Learned estimates of DFT results for materials that may not exist (not calculations)

Q: What does ML-r2SCAN with hybrid band edges give for the La0.6Hf0.4O1.7–GaN interface (remark: a learned potential made the glass; this method failed a lab check)?
A: The conduction band offset (La0.6Hf0.4O1.7 relative to GaN) is 1.83 eV.

Task: estimate the ML-r2SCAN result for amorphous Fe51Co21Ta16B12 (remark: a learned potential made the glass).
Answer: ρ 9.98 g/cm³

Q: What does ML-HSE06 give for MgSr2Ra4Si7N14 (P1)?
A: The clamped-ion dielectric permittivity ε(∞) is 4.57.

Q: What does ML-r2SCAN+rVV10 give for Sn2In2Ba3Cl2 (P63/mmc)?
A: The shear modulus is 20.3 GPa.

Q: What does ML-HSE06 give for a (12-31)-oriented Ag3YSi2O7 surface (P63/m) (from the bulk band edges)?
A: The valence band maximum below the vacuum level is 6.80 eV.

Q: What does ML-r2SCAN give for dilute-limit Si incorporation in palladium (P63/mmc)?
A: The heat of solution with respect to the pure elemental solute is -1.85 eV.

Q: What does ML-r2SCAN give for a stack with a mixed oxide of dysprosium (75%) and thallium (25%) between amorphous SiO2 and amorphous HfO2 (remark: a learned potential made the glass; this method failed a lab check; the HfO2 is largely crystalline)?
A: The threshold voltage shift is -0.589 V.

Q: What does ML-r2SCAN give for Ga2Ru2Y2C (C2/m)?
A: The ω_p is 3.34 eV.

Task: estimate the ML-r2SCAN result for Ba2As2TeO9 (P-1).
Answer: α_V/3 at room temperature 12.0 ppm/°C

Q: What does ML-r2SCAN+rVV10 give for amorphous Si0.67La0.19Al0.14O1.31N0.35 (remark: a learned potential made the glass)?
A: The Young's modulus of elasticity is 99 GPa.

Task: estimate the ML-r2SCAN+rVV10 with HSE06 band edges result for Co3O4 (110) (Fd-3m) deposited on CuGaS2 (110) (I-42d).
Answer: valence band discontinuity ΔE_v (positive if higher in Co3O4) -1.12 eV

Task: estimate the ML-RPBE result for a (0001)-oriented InRh2Te6 surface (P-31m).
Answer: oxygen adsorption energy calculated with the RPBE functional 1.51 eV